Surrogate-model predictions

cubic magnesium germanide (111)/orthorhombic ZrGeTe4 (010) was studied in ML-predicted r²SCAN+rVV10, where its ideal work of separation equals 0.39 J/m². Within ML-predicted r²SCAN+rVV10, body-centered cubic sodium (110)/orthorhombic Ta5B6 (010) is found to have an ideal work of separation of 1.77 J/m². Within ML-predicted r²SCAN+rVV10, Cmcm InPO4(011) on I-4 ZnGa2S4(100) is found to have an ideal work of separation of 1.06 J/m². cubic cadmium telluride (100)/trigonal tin diselenide (0001) was studied in ML-predicted r²SCAN+rVV10, where its ideal work of separation equals 0.25 J/m². tetragonal iron trigallide (101)/orthorhombic zinc orthostannate (010) [spinel (110)] was studied in ML-predicted r²SCAN+rVV10, where its ideal work of separation equals 3.13 J/m². Pt3Sn (111) on top of FeB-structured titanium monosilicide (001) was studied in ML-predicted r²SCAN+rVV10 (remark: this method has passed no lab check, and failed one on pairs that react), where its ideal work of separation equals 3.54 J/m². P213 CoSi(100) on P63/mmc Zr2N2S(0001) was studied in ML-predicted r²SCAN+rVV10 (remark: this method failed a lab check: work of separation), where its ideal work of separation equals 2.05 J/m². Within ML-predicted r²SCAN+rVV10, I4/mmm MoSi2(110) on P4/nmm LaCuOS(101) (remark: this method failed a lab check: work of separation) is found to have an ideal work of separation of 1.42 J/m².